Calculated results with some random noise added

| Formula | Symmetry | Case | Method | Remark | Result |
|---|---|---|---|---|---|
| monoclinic HfO2 | - | vacancy on the Hf sublattice as a nearest neighbour of one F atom in place of a host O atom | approximate HSE06 | v_Hf(-4) may not be converged | binding energy associated with F_O(+1) + v_Hf(-4) → F_O–v_Hf(-3) 1.81 eV |
| 4H-SiC | - | Si_C substitution next to an O atom at an interstitial site | approximate HSE06 | - | binding energy (positive if they attract) (between neutral defects) 0.41 eV |
| GaN | P63mc | interstitial O atoms carrying total charge 0, wurtzite | approximate r2SCAN | - | hopping barrier for long-range diffusion (within the (0 0 1) plane) 1.74 eV |
| θ-Al2O3 | - | complex of Hf substituting for Al and Hf substituting for Al | approximate HSE06 | - | energy released by the reaction Hf_Al(0) + Hf_Al(0) → Hf_Al–Hf_Al(0) 1.27 eV |
| monoclinic ZrO2 | - | substitutional Mg on the Zr site next to substitutional C on the O site | approximate HSE06 | - | E_C − ε(+4/+2) 1.93 eV |
| alpha-quartz SiO2 | P3221 | Mg atom occupying a Si site next to the O vacancy | approximate HSE06 | - | binding energy for Mg_Si(-1) + v_O(+2) → Mg_Si–v_O(+1) 4.43 eV |
| diamond cubic Si | - | Ag_Si-H_i complex | approximate HSE06 | - | binding energy (positive if they attract) (Ag_Si(0) + H_i(+1) → Ag_Si–H_i(+1)) 1.19 eV |
| bulk hexagonal BN | - | Al_B substitution next to an Al atom occupying a B site | approximate HSE06 | Al_B–Al_B(0) has rearranged away from the named sites | complex binding energy for total charge 0 0.55 eV |
| β-Si3N4 | - | interstitially diffusing As in charge state -1 | approximate HSE06 | - | migration barrier (along [0 0 1]) 0.7 eV |
| HfZrO4 | Pc | 1NN complex of H at an interstitial site with substitutional Si on the Hf site, an ordered alloy | approximate HSE06 | - | E_B (neutral) 1.09 eV |
| MgO | Fm-3m | N occupying one O site directly beside a single Li atom replacing Mg | approximate HSE06 | - | stabilization energy of the pair in Li_Mg(0) + N_O(+3) → Li_Mg–N_O(+3) 3.59 eV |
| ZrSiO4 | - | In interstitial in charge state +1, zircon-type | approximate r2SCAN | - | migration enthalpy (along [0 0 1]) 0.03 eV |